These calculated values have been blurred a little, so none is exact

- 4H-SiC, N_C–V_C center: approximate DFT-HSE06 donor level (+/0) below Ec 0.72 eV